A fitted model's guesses for materials that may not exist (not first-principles results):

rhombohedral WO2F2 (R3c), (21-31) slab, from the bulk band edges / ML-r2SCAN+rVV10 / IP: 9.9 eV
Y3Al5O12 (Pm), (001) surface, from the bulk band edges / ML-DFT (r2SCAN) / IP: 6.8 eV
orthorhombic SrGeOS2 (P212121), (100) slab, from the bulk band edges / ML-hybrid DFT (HSE06) / IP: 6.7 eV
tetragonal Ba3CaS4 (P4/mmm), (101) slab, from the bulk band edges / ML-r2SCAN+rVV10 / IP: 4.5 eV
orthorhombic CsTmSiS4 (P212121), (010) slab, from the bulk band edges / ML-hybrid DFT (HSE06) (remark: 4f levels left out) / IP: 6.6 eV
Mn2SnSiO6 (Pnma), (111) surface, from the bulk band edges / ML-r2SCAN+U / IP: 5.5 eV
monoclinic Ac2O2(SO4) (C2/c), (20-1) slab, from the bulk band edges / ML-hybrid DFT (HSE06) / IP: 7.1 eV
tetragonal CsClO4 (P4/nmm), (102) slab, from the bulk band edges / ML-DFT (r2SCAN) / IP: 7.7 eV